Machine-learning estimates, not calculations

ML-estimated HSE06 predicts that substitutional F on the O site and Ag occupying one Hf site on neighbouring sites in polar orthorhombic HfO2 in Pca21 has an energy lowering upon pairing, Ag_Hf(+1) + F_O(+1) → Ag_Hf–F_O(+2) of 0.32 eV.